Surrogate-model predictions

When Y(0001) on TaN(001) (rock salt structure) is calculated with ML-predicted r²SCAN+rVV10 (remark: this method has passed no lab check, and failed one on pairs that react), the separation work is 2.73 J m-2.
When Fd-3m LaMg2(111) on P63/mmc Mo2GaC(0001) is calculated with ML-predicted r²SCAN+rVV10, the ideal work of separation (W$_{sep}$) is 3.55 J m-2.
When NdPt$_2$ (100) [Fd$\bar{3}$m] on Mg (0001) [P6$_3$/mmc] is calculated with ML-predicted r²SCAN+rVV10, the ideal work of separation (W$_{sep}$) is 2.42 J m-2.
When TmAu (110) [Pm$\bar{3}$m] on PdAs$_2$ (110) [Pa$\bar{3}$] is calculated with ML-predicted r²SCAN+rVV10, the ideal work of separation (W$_{sep}$) is 2.47 J m-2.
When SrAg$_5$ (11$\bar{2}$1) [P6/mmm] on ThN (100) [Fm$\bar{3}$m] is calculated with ML-predicted r²SCAN+rVV10, the ideal work of separation (W$_{sep}$) is 1.67 J m-2.
We ran ML-predicted r²SCAN+rVV10 on Pt (100) [Fm$\bar{3}$m] on Os (10$\bar{1}$1) [P6$_3$/mmc] and found that its ideal work of separation (W$_{sep}$) is 5.63 J m-2.
When Mo$_2$GaC (0001) [P6$_3$/mmc] on Cu (100) [Fm$\bar{3}$m] is calculated with ML-predicted r²SCAN+rVV10, the ideal work of separation (W$_{sep}$) is 4.41 J m-2.
We ran ML-predicted r²SCAN+rVV10 on Pt$_3$Ge (211) [I4/mcm] on Ru (0001) [P6$_3$/mmc] and found that its ideal work of separation (W$_{sep}$) is 4.06 J m-2.
We ran ML-predicted r²SCAN+rVV10 on the AgMg (110)–ZrSiO$_4$ (101) interface (remark: this method failed a lab check: a work of adhesion's change between two substrates) and found that its separation work is 1.44 J m-2.
When the Rh (111)–β-silicon nitride-structured Si$_3$N$_4$ (0001) interface is calculated with ML-predicted r²SCAN+rVV10 (remark: this method failed its lab check), the separation work is 2.71 J m-2.
When Ba$_2$Nb$_5$O$_9$ (001) [P4/mmm] on MgSb$_2$O$_6$ (001) [P4$_2$/mnm] is calculated with ML-predicted r²SCAN+rVV10 (remark: this method failed a lab check: work of separation), the ideal work of separation (W$_{sep}$) is 2.92 J m-2.
We ran ML-predicted r²SCAN+rVV10 on LiZn (110) [Fd$\bar{3}$m] on ZnGeP$_2$ (110) [I$\bar{4}$2d] (remark: this method failed a lab check: work of separation) and found that its ideal work of separation (W$_{sep}$) is 1.64 J m-2.